Estimates, from a fitted model

Columns: ML-estimated E_g [eV]; ML-estimated formation enthalpy [eV per atom]; ML-estimated volume modulus [GPa]; ML-estimated average atomic volume [Å³]; ML-estimated Debye temperature [K]
AlAs0.1N0.9: 4.7 -1.5 183 11.4 820
KCaP: 1.7 -1.0 31.5 30 300
CsEuAs4O12: 3.2 -1.9 51 15.4 310
K7Ti2GaAg4O11: 2.8 -1.8 51 17.8 280
K5P(O2Br)2: 5.3 -2.3 27.5 22 250
KGaSnIr2S7: 1.7 -0.74 39.2 22 230
TlPS2: 2.4 -0.33 18.5 25 160
Na2Ga6Ge3Te14 (P-3m1, #164): 1.2 -0.44 24.8 31 170
Sr2NbFeO6: 2.1 -2.9 165 12.5 480
NdNMoO6: 3.4 -2.1 68 13.7 320
GdGe3N5: 3.2 -0.59 153 12.8 490
Ba3Nd2(TaS4)4: 1.5 -1.7 54 24 250
Sc0.98P0.02F3 (Pm-3m): 8.9 -4.2 64 16.2 480
TlInS1.98O0.02: 2.3 -0.63 34.6 24 170
BaCu1.6Ag0.4SnS4: 2.0 -0.9 52 24 260
Ga1.85Ag0.1Se2.9: 2.1 -0.77 43.7 25 230